Neural-network predictions for real and hypothetical materials

With ML-r2SCAN, we obtain for TiCuSb2 (P4/nmm, tetragonal) an interband ε2 (0.75 eV) of 33.0.
With ML-r2SCAN, we obtain for LaY5S6 (C2/m, monoclinic) an interband ε2 (0.75 eV) of 4.58.
Calculations on La4AsTe2S (P2/m, monoclinic) with ML-r²SCAN+rVV10 yield an interband ε2 (0.75 eV) of 22.1.
With ML-r2SCAN, we obtain for La2RhZn3Pd4 (P-4m2) an interband ε2 (0.75 eV) of 53.
Calculations on Sn6GaBi2 (Amm2, orthorhombic) with ML-r²SCAN+rVV10 yield an interband ε2 (0.75 eV) of 100.
With ML-r2SCAN, we obtain for HfCu6Si6 (P6/mmm, hexagonal) an interband ε2 (0.75 eV) of 48.5.
Calculations on W4InN2As (P-3m1, trigonal) with ML-r2SCAN yield an interband ε2 (0.75 eV) of 37.8.
Calculations on ZrIrPtAl (F-43m, cubic) with ML-r2SCAN yield an interband ε2 (0.75 eV) of 61.
Calculations on Mg9Sc3Ag2Sn5Ir (I4mm, tetragonal) with ML-r2SCAN yield an interband ε2 (0.75 eV) of 39.1.
With ML-r2SCAN, we obtain for CaPd2Sn3 (Cmcm, orthorhombic) an interband ε2 (0.75 eV) of 45.8.
Calculations on NbGa2W62 (P6/mmm, hexagonal) with ML-r2SCAN yield an interband ε2 (0.75 eV) of 42.4.
With ML-r2SCAN, we obtain for Ba6Al5N (R-3c, rhombohedral) an interband ε2 (0.75 eV) of 16.0.
Calculations on Mn5NbCr7Rh (P63mc, hexagonal) with ML-r2SCAN yield an interband ε2 (0.75 eV) of 58.
With ML-r2SCAN, we obtain for Hf3Ti2TaPd8 (P4/mmm) an interband ε2 (0.75 eV) of 46.9.
With ML-r2SCAN, we obtain for CaY2Fe4Co2Cu9 (Pmma) an interband ε2 (0.75 eV) of 54.
Calculations on SrLaZn (Pmmn, orthorhombic) with ML-r²SCAN+rVV10 yield an interband ε2 (0.75 eV) of 43.3.
Calculations on Ca2Pd5Ga5 (Pmmm) with ML-r2SCAN yield an interband ε2 (0.75 eV) of 49.4.
With ML-r2SCAN, we obtain for MgInMn4 (R3m, rhombohedral) an interband ε2 (0.75 eV) of 49.3.
With ML-r2SCAN, we obtain for Zr4ZnSeS2 (P2/m) an interband ε2 (0.75 eV) of 38.4.
Calculations on MoPt12In3 (P4/mmm, tetragonal) with ML-r2SCAN yield an interband ε2 (0.75 eV) of 47.7.
With ML-r2SCAN, we obtain for Ba2SrMg2Zn2SiPd4 (C2/m, monoclinic) an interband ε2 (0.75 eV) of 42.1.
Calculations on LaAuZn4 (P-6m2, hexagonal) with ML-r2SCAN yield an interband ε2 (0.75 eV) of 44.6.
Calculations on MgHg (Pm-3m) with ML-r2SCAN yield an interband ε2 (0.75 eV) of 31.8.
With ML-r2SCAN, we obtain for LaAg2Co5 (Immm, orthorhombic) an interband ε2 (0.75 eV) of 52.